Predictions of a model fitted to DFT for possibly hypothetical materials (not simulated directly)

1. TaB on Si(110): ML-r²SCAN with HSE06 band edges (remark: this method failed a lab check) electron barrier 0.48 eV
2. tetragonal Po15Mo5Rh24WSe3 (I4mm, #107): ML-r²SCAN shear modulus 32.0 GPa
3. amorphous Zn63Si23Os10Se4 oxide: ML-r²SCAN+rVV10 (remark: a learned potential made the glass) formation energy -2.03 eV/atom
4. rhombohedral Sr3ZnPtO6 (R-3c, #167): ML-r²SCAN static dielectric constant 13.7
5. Eu/diamond(111) interface: ML-r²SCAN interface energy 2.70 J/m²
6. TiRe/Ge(001) interface: ML-r²SCAN interface energy 0.52 J/m²
7. AlMo5 (Cmmm), (010) surface: ML-r²SCAN+rVV10 work function 4.72 eV
8. Bi2O2(SO4) (C2/c), (10-1) surface: ML-r²SCAN+rVV10 ionization energy 6.03 eV
9. orthorhombic MoMn4C2 (Cmcm, #63): ML-r²SCAN shear modulus 92 GPa
10. trigonal YGeZnP2 (P3m1, #156): ML-r²SCAN shear modulus 35.5 GPa
11. monoclinic AgScV2Te4 (P21/m, #11), Sc-site Mn (Mn_Sc): ML-HSE06 (remark: further charges may be stable) transition level above valence band (+1/0) 0.01 eV
12. amorphous 70.8In2O3-23SnO2-6.2Al2O3 (mol%): ML-r²SCAN+rVV10 (remark: a learned potential made the glass) Young's modulus 113 GPa
13. amorphous 48.3Ta2O5-24.1Al2O3-27.6PbO (mol%): ML-r²SCAN+rVV10 (remark: a learned potential made the glass) Young's modulus 79 GPa
14. KLaTe2(01-12) deposited on Sr3Sn2O7(100): ML-r²SCAN+rVV10 with HSE06 band edges valence offset (film less substrate) 1.81 eV
15. monoclinic Mn8FeIrC4 (Cm, #8): ML-r²SCAN phonon-limited resistivity at 300 K 106 μΩ cm
16. Y2CaTiO6 (P21/c), O vacancy, in the growth that favours it most: ML-r²SCAN with HSE06 band edges (remark: further charges may be stable) formation energy with Fermi level in mid gap -1.38 eV
17. rhombohedral BaPtZnNi (R3m, #160): ML-r²SCAN bulk modulus 70 GPa
18. orthorhombic Ti3Zn2MoN4 (Cmcm, #63), neutral N vacancy (V_N), N-rich: ML-r²SCAN formation energy 2.07 eV
19. two-layer CrI3: ML-r²SCAN+rVV10 (remark: this method failed a lab check) work of separation 0.212 J/m²
20. BaMg2P2 (P-3m1), Cr on Mg's site: ML-r²SCAN+rVV10 with HSE06 band edges (remark: further charges may be stable) transition level above valence band (0/-1) 1.33 eV
21. cubic Ag2S (Fm-3m, #225), Ag vacancy (V_Ag): ML-r²SCAN+rVV10 with HSE06 band edges (remark: further charges may be stable) transition level above valence band (0/-1) 0.05 eV
22. Si–a-Al0.5Sn0.5O1.27N0.32 interface: ML-r²SCAN with hybrid band edges (remark: a learned potential made the glass; this method failed a lab check) electron barrier -0.39 eV
23. orthorhombic LuMnAl2 (Cmcm, #63): ML-r²SCAN predicted band gap 0.00 eV
24. TmFe7Te2Se7 (P4mm): ML-r²SCAN+rVV10 plasma frequency 0.68 eV
25. cubic Ba2PdTiO6 (Fm-3m, #225): ML-r²SCAN, with HSE06's ε∞ static dielectric constant 51.3
26. InP/In0.25Al0.75As0.875Sb0.125 on a (001) In0.05Ga0.95As substrate: ML-HSE06+SOC (remark: this method failed a lab check) electron barrier from the first layer into the second 0.40 eV
27. GaP0.625As0.375/Ge on a (001) GaAs substrate: ML-HSE06+SOC (remark: this method failed a lab check) hole barrier from the first layer into the second -0.73 eV
28. tetragonal TiNiRh2 (P4/mmm, #123): ML-r²SCAN plasma frequency 5.08 eV
29. Nb4AlC2 (Cmcm), (130) surface: an ML model of the study of adsorption in HSE06+D4 (starting from r²SCAN's structures) adsorption energy of H by HSE06+D4 -1.51 eV
30. trigonal Sc2WO6 (P321, #150), (10-10) surface: ML-r²SCAN+rVV10 surface energy 1.40 J/m2
31. amorphous Ge18Sb20Ga14Se48: an ML model of a learned potential density 5.03 g/cm³
32. NaErP4O12 (C2/c): ML-r²SCAN mean electron effective mass 0.52 m_e